Within ML-DFT-r2SCAN, Ga2O4Sn (Ama2) (at 300 K) is found to have a median group speed of heat-conducting phonon modes of 2.11 km/s. Within ML-DFT-r2SCAN, Se3SiSn (P21/m) (at 300 K) is found to have a median group speed of heat-conducting phonon modes of 1.60 km/s. yttrium oxytungstate (P42/mnm) (at 300 K) was studied in ML-DFT-r2SCAN, where its median group speed of heat-conducting phonon modes equals 3.02 km/s. Within ML-DFT-r2SCAN, Ca6Ge10MoO34Ra5 (P321) (at 300 K) is found to have a median group speed of heat-conducting phonon modes of 2.12 km/s. Within ML-DFT-r2SCAN, Mg6SiSn2 (Immm) (at 300 K) is found to have a median group speed of heat-conducting phonon modes of 2.86 km/s. Ba4Nb2O12W (R-3m) (at 300 K) was studied in ML-DFT-r2SCAN, where its median group speed of heat-conducting phonon modes equals 2.53 km/s. Within ML-DFT-r2SCAN, LaO6RhTe (P1) (at 300 K) is found to have a median group speed of heat-conducting phonon modes of 2.73 km/s. LaNbO6Pu (P-31c) (at 300 K) was studied in ML-DFT-r2SCAN, where its median group speed of heat-conducting phonon modes equals 2.34 km/s. BCu2GaS4 (I-4) (at 300 K) was studied in ML-DFT-r2SCAN, where its median group speed of heat-conducting phonon modes equals 3.12 km/s. Al3As3Ba3Hg4O10Te5 (P63mc) (at 300 K) was studied in ML-DFT-r2SCAN, where its median group speed of heat-conducting phonon modes equals 1.49 km/s. CaMgIn2O5 (Cmcm) (at 300 K) was studied in ML-DFT-r2SCAN, where its median group speed of heat-conducting phonon modes equals 3.27 km/s. Within ML-DFT-r2SCAN, BiI10O30Rb4Tl (C2) (at 300 K) is found to have a median group speed of heat-conducting phonon modes of 1.54 km/s. MgPd2Sb2Ti (I-42d) (at 300 K) was studied in ML-DFT-r2SCAN, where its median group speed of heat-conducting phonon modes equals 2.45 km/s. Cd2Cs2O3 (P21/c) (at 300 K) was studied in ML-DFT-r2SCAN, where its median group speed of heat-conducting phonon modes equals 1.44 km/s. AuF6Rh (R-3) (at 300 K) was studied in ML-DFT-r2SCAN, where its median group speed of heat-conducting phonon modes equals 2.51 km/s. Within ML-DFT-r2SCAN, BiMgO3 (P21/c) (at 300 K) is found to have a median group speed of heat-conducting phonon modes of 2.47 km/s. Zn2GaPN4 (Pmn21) (at 300 K) was studied in ML-DFT-r2SCAN, where its median group speed of heat-conducting phonon modes equals 4.06 km/s. Eu4Mn2S3SeTe2 (P-1) (at 300 K) was studied in ML-r2SCAN+rVV10, where its median group speed of heat-conducting phonon modes equals 1.71 km/s. Within ML-DFT-r2SCAN, SrCu3Ga2Ta2O12 (Pn-3) (at 300 K) is found to have a median group speed of heat-conducting phonon modes of 3.36 km/s. Ag2F8Pd (P21/c) (at 300 K) was studied in ML-DFT-r2SCAN, where its median group speed of heat-conducting phonon modes equals 1.83 km/s. Co3MnSe4 (P-43m) (at 300 K) was studied in ML-r2SCAN+rVV10, where its median group speed of heat-conducting phonon modes equals 1.84 km/s. AsCuS4 (C2/c) (at 300 K) was studied in ML-r2SCAN+rVV10, where its median group speed of heat-conducting phonon modes equals 2.59 km/s. Ag2SnTe3 (P-1) (at 300 K) was studied in ML-r2SCAN+rVV10, where its median group speed of heat-conducting phonon modes equals 1.25 km/s. AgCd2Te4Tl (Pmn21) (at 300 K) was studied in ML-r2SCAN+rVV10, where its median group speed of heat-conducting phonon modes equals 1.30 km/s.